Surrogate-model predictions

{"formula": "TaN(101̄0) (P6̄m2) on cubic ScAs(100)", "xc": "estimated r2SCAN+rVV10", "interface separation energy [J/m²]": 0.9}
{"formula": "tetragonal V₈N(110) on rhombohedral Sr₂NBr(101̄4)", "xc": "estimated r2SCAN+rVV10", "remark": "this method failed a lab check: work of separation", "interface separation energy [J/m²]": 1.7}
{"formula": "B-terminated ScB₂(0001) (aluminium diboride type)–Cu(111) interface", "xc": "estimated r2SCAN+rVV10", "remark": "this method has passed no lab check, and failed one on pairs that react", "work of interfacial separation per unit area [J/m²]": 4.2}
{"formula": "tetragonal Bi₂O₂Se(103) on monoclinic Bi₂In₄S₉(100)", "xc": "estimated r2SCAN+rVV10", "interface separation energy [J/m²]": 0.5}
{"formula": "I4/mcm Nb5Si3(100) on Fm-3m LiI(111)", "xc": "estimated r2SCAN+rVV10", "remark": "this method failed a lab check: work of separation", "interface separation energy [J/m²]": 0.9}
{"formula": "hexagonal Y₅Ge₃(101̄0) on tetragonal Ta₃B₂(110)", "xc": "estimated r2SCAN+rVV10", "interface separation energy [J/m²]": 4}
{"formula": "Fm-3m Na2Se(111) on P-3m1 Mg3Sb2(10-11)", "xc": "estimated r2SCAN+rVV10", "interface separation energy [J/m²]": 0.7}
{"formula": "cubic HfN(100) on rhombohedral TlBiTe₂(0001)", "xc": "estimated r2SCAN+rVV10", "remark": "this method failed a lab check: work of separation", "interface separation energy [J/m²]": 0.6}
{"formula": "cubic Pt(110) on cubic Ca₃SnO(110)", "xc": "estimated r2SCAN+rVV10", "remark": "this method failed a lab check: work of separation", "interface separation energy [J/m²]": 3}
{"formula": "P63/mmc Ru(0001) on I4/mcm Hf2Si(001)", "xc": "estimated r2SCAN+rVV10", "interface separation energy [J/m²]": 5.1}
{"formula": "rhombohedral PdCoO₂(011̄2) on orthorhombic PdSe₂(001)", "xc": "estimated r2SCAN+rVV10", "remark": "this method failed a lab check: work of separation", "interface separation energy [J/m²]": 0.9}
{"formula": "orthorhombic Cu₃Al(100) on trigonal HfTe₂(0001)", "xc": "estimated r2SCAN+rVV10", "interface separation energy [J/m²]": 0.8}
{"formula": "cubic ScB₁₂(110) on trigonal Te(101̄0)", "xc": "estimated r2SCAN+rVV10", "remark": "this method failed a lab check: work of separation", "interface separation energy [J/m²]": 1.8}
{"formula": "rhombohedral RbSmSe₂(0001) on rhombohedral RbLuO₂(0001)", "xc": "estimated r2SCAN+rVV10", "interface separation energy [J/m²]": 0.5}
{"formula": "rhombohedral PdCoO₂(0001) on orthorhombic Bi₂O₂S(110)", "xc": "estimated r2SCAN+rVV10", "remark": "this method failed a lab check: work of separation", "interface separation energy [J/m²]": 2.2}
{"formula": "MoN-terminated MoN(112̄0) (δ-MoN type)–CuZn(110) interface", "xc": "estimated r2SCAN+rVV10", "remark": "this method has passed no lab check, and failed one on pairs that react", "work of interfacial separation per unit area [J/m²]": 2.6}
{"formula": "cubic BAs(111)A on rhombohedral NaYS₂(0001)", "xc": "estimated r2SCAN+rVV10", "interface separation energy [J/m²]": 0.3}
{"formula": "R-3m Sr3P2O8(0001) on Fm-3m Na2Te(111)", "xc": "estimated r2SCAN+rVV10", "interface separation energy [J/m²]": 0.9}
{"formula": "I4/mcm Ba3TiS5(001) on P213 FeSi(100)", "xc": "estimated r2SCAN+rVV10", "interface separation energy [J/m²]": 1}
{"formula": "Pm-3n Nb3Sn(110) on P4/nmm ZrS(001)", "xc": "estimated r2SCAN+rVV10", "interface separation energy [J/m²]": 2.2}
{"formula": "Im-3m K(110) on Im-3m Fe(111)", "xc": "estimated r2SCAN+rVV10", "interface separation energy [J/m²]": 0.8}
{"formula": "Cmcm ZrGe2(001) on R-3c Ti2O3(11-20)", "xc": "estimated r2SCAN+rVV10", "interface separation energy [J/m²]": 1.4}
{"formula": "orthorhombic InI(010) on tetragonal InGaP₂(112) [zincblende (110)]", "xc": "estimated r2SCAN+rVV10", "interface separation energy [J/m²]": 0.4}
{"formula": "cubic Ti₂C(111) on rhombohedral MoS₂(0001)", "xc": "estimated r2SCAN+rVV10", "remark": "this method failed a lab check: work of separation", "interface separation energy [J/m²]": 3.4}